Estimates from a network trained on simulations for possibly hypothetical materials:

We ran ML-DFT-r2SCAN on Ag5Ge3 (P-3) and found that its density is 8.7 g/cm³.